compound  space group  case  theory  remark  result
NaLiTe  Pnma  -  ML-PBE0  -  E_form -1.13 eV atom⁻¹
monolayer WSSe (S side down) on Tl(10-10)  -  -  ML-r²SCAN+rVV10 with HSE06 band edges  this method failed a lab check  n-SBH 0.24 eV
Pb6SnAs7  P-1  -  ML-r2SCAN  -  ħω_p 3.03 eV
Zn2Si2SbAs3  C2  silver-on-antimony substitution (AgSb), optimal growth conditions for forming the defect  ML-r²SCAN with HSE06 band edges  further charges may be stable  defect formation energy with E_F halfway between the VBM and CBM 1.49 eV